Within ML-r²SCAN, hexagonal SrCa7Ag16O32 [P63/mmc] is found to have an electron effective mass of 2.32 m₀.

Sn as a dilute alloying solute in bcc tungsten was studied in ML-r²SCAN, where its impurity solution energy relative to its pure element equals 1.84 eV.

Fm-3m DyH2(111) on P42/nmc HfO2(001) was studied in ML-r2SCAN+rVV10 with HSE06 band edges (remark: this method failed a lab check; 4f levels left out), where its n-type Schottky barrier equals 1.21 eV.

a V contact on 6H-SiC(0001) was studied in ML-r2SCAN with HSE06 band edges (remark: this method failed a lab check), where its n-type Schottky barrier equals 0.76 eV.

Within ML-r2SCAN+rVV10 with HSE06 band edges, a FeRh(110)/hexagonal BN(0001) stack (remark: this method failed a lab check) is found to have an n-type Schottky barrier of 2.61 eV.

trigonal Sr2GdNbSnO8 [P3] was studied in ML-r²SCAN, where its optical dielectric constant calculated with r2SCAN equals 4.16.

Within ML-r2SCAN+rVV10, CdSnN2 [I-42d] (remark: without LO-TO splitting) is found to have a highest-frequency Γ mode without LO–TO splitting of 669 1/cm.

monoclinic Mg5Y2O8 [C2/m] was studied in ML-r²SCAN, where its ΔHf equals -3.12 eV/atom.

Within an ML model of the study of a defect (r2SCAN, against HSE06's band edges, with one trapped carrier's self-interaction removed), Cl on S's site in ZnBeS2 [I-42d] (remark: further charges may be stable) is found to have a defect formation energy E_f (EF at midgap, most favorable chemical potentials) of 0.66 eV.

a-AlNbOx (Al:Nb = 60:40) was studied in ML-r2SCAN+rVV10 (remark: a learned potential made the glass), where its ρ equals 3.95 g cm⁻³.

Within ML-r2SCAN with HSE06 band edges, palladium on the lutetium site in tetragonal LuVO4 (lutetium orthovanadate) [I41/amd] (remark: further charges may be stable) is found to have a (1-/0) acceptor level above the valence band of 2.42 eV.

triclinic KLiSe2O7 [P-1] was studied in ML-r²SCAN, where its estimated band gap equals 4.18 eV.

amorphous Fe86Co7B7 was studied in ML-r²SCAN (remark: a learned potential made the glass), where its ρ equals 7.61 g cm⁻³.

Within ML-r²SCAN, the cubic Pd2FeGe (331) surface [Fm-3m] is found to have an E_vac − EF of 4.58 eV.

Within ML-GGA-PBEsol, the orthorhombic InGa3 (130) surface [Cmcm] is found to have a surface energy of 0.51 J m⁻².

Selenium on the chlorine site in hexagonal AcCl3 (actinium chloride) [P63/m] was studied in ML-HSE (remark: further charges may be stable), where its (0/1+) donor level above the valence band equals 2.09 eV.